Estimates from a network trained on simulations.

At the ML-HSE06 level, a (0001)-oriented K2PbCr2O8 surface (R-3m) (from the bulk band edges) shows a valence band maximum below the vacuum level of 5.52 eV.
At the ML-r²SCAN level, a (100)-oriented NaMgZnBeScSe5 surface (Pm) (from the bulk band edges) shows a valence band maximum below the vacuum level of 5.36 eV.
According to ML-r²SCAN+rVV10, a (10-10)-oriented KCaUBr6 surface (P-31c) (from the bulk band edges) has a valence band maximum below the vacuum level of 4.62 eV.
According to ML-r²SCAN+U, a (1-10)-oriented Ca2Ni(HfO3)3 surface (P-1) (from the bulk band edges) has a valence band maximum below the vacuum level of 5.90 eV.